Estimated by a model fitted to DFT

According to estimated r²SCAN+rVV10, the Ta2GaC(0001) [P6_3/mmc]/La2O3(0001) [P-3m1] interface (remark: this method failed a lab check: work of separation) has a work of separation of 1.84 J/m². At the estimated r²SCAN+rVV10 level, the CoGa3(001) [P4_2/mnm]/SrGa4(112) [I4/mmm] interface shows a work of separation of 2.15 J/m². At the estimated r²SCAN+rVV10 level, the HoRh(110) [Pm-3m]/MgAl2O4(110) [Fd-3m] interface (remark: this method failed a lab check: work of separation) shows a work of separation of 1.89 J/m². At the estimated r²SCAN+rVV10 level, the PtSb(10-10) [P6_3/mmc]/ScVO4(101) [I4_1/amd] interface (remark: this method failed a lab check: work of separation) shows a work of separation of 0.47 J/m². At the estimated r²SCAN+rVV10 level, the TiSi2(001) [Fddd]/CaSnO3(01-12) [R-3] interface (remark: this method failed a lab check: work of separation) shows a work of separation of 1.74 J/m². At the estimated r²SCAN+rVV10 level, the Ni3S2(10-11) [R32]/CoGa(110) [Pm-3m] interface shows a work of separation of 1.91 J/m². At the estimated r²SCAN+rVV10 level, the SiSe2(100) [Ibam]/As2Te3(100) [C2/m] interface shows a work of separation of 0.17 J/m². At the estimated r²SCAN+rVV10 level, the CaO2H2(0001) [P-3m1]/ZnPdF6(0001) [R-3] interface shows a work of separation of 0.74 J/m². According to estimated r²SCAN+rVV10, the Ta3AlC2(0001) [P6_3/mmc]/CuMnAs(001) [P4/nmm] interface has a work of separation of 4.32 J/m². According to estimated r²SCAN+rVV10, the GeO2(100) [P4_2/mnm]/MnO(100) [Fm-3m] interface has a work of separation of 0.78 J/m². At the estimated r²SCAN+rVV10 level, the Hf2Ge(112) [I4/mcm]/CaGeN2(101) [I-42d] interface (remark: this method failed a lab check: work of separation) shows a work of separation of 3.4 J/m². At the estimated r²SCAN+rVV10 level, the RuB2(100) [Pmmn]/LaCuO2(01-12) [R-3m] interface (remark: this method failed a lab check: work of separation) shows a work of separation of 1.78 J/m². According to estimated r²SCAN+rVV10, W(110) in contact with anti-anatase-type Mo2N(001) (remark: this method has passed no lab check, and failed one on pairs that react) has a work of separation of 4.49 J/m². According to estimated r²SCAN+rVV10, the Dy2O3(110) [Ia-3]/Tm2O3(110) [Ia-3] interface has a work of separation of 2.94 J/m². At the estimated r²SCAN+rVV10 level, the In(110) [I4/mmm]/RbSmO2(10-14) [R-3m] interface (remark: this method failed a lab check: work of separation) shows a work of separation of 0.57 J/m². According to estimated r²SCAN+rVV10, the CaS(100) [Fm-3m]/NaBr(100) [Fm-3m] interface has a work of separation of 0.76 J/m².